Estimates, from a fitted model

ML-estimated volume modulus [GPa]
Lu-Tm compound Lu0.96Tm0.04 = 48.4
BTa0.01W0.99 = 373
Ta9Co3NiPS21 = 93
Fe0.94Ni0.06 = 152
P2_1/c CsPO3 = 24.2
EuPd2Ge (europium palladium germanide) = 88
Ni-Zn compound Ni0.34Zn0.66 = 120
Ca2VWO6 (calcium vanadium tungsten oxide) = 172
BTe2 = 21.2
Imma Sr(NH3)2Br2 = 23.3
MnO2S = 68
AsRhS = 157
P4/mbm La2InS2 = 61
MgPd3Ag8GeO10 = 105
Rb3AsSe4 = 15.4
Nb2AsO = 194
Sm2BaAl2O7 (samarium barium aluminum oxide) = 157
Pd0.94Ni0.06H = 158
Sr2ZnGe2S7 = 46.7
Lu6Si4O17 = 136
Ni-Pt compound NiPt2 (Fm-3m) = 248
Ni3Ir2O8 (nickel iridium oxide) = 179
PbV2O4 (lead vanadium oxide) = 120
LiPrSi2Ru = 86
CsPb1.94Fe0.06Br5 (cesium lead iron bromide) = 12.7
C2/c Ag2CuAs2O7 = 57
Ba2Sr3Ag12P2O16 = 78
K8Na2MgSe2O12 = 39.1
SrC2O5 = 51
Mn2N (manganese nitride) = 144
V0.372Te0.558O = 48.5
MgTeO4 = 154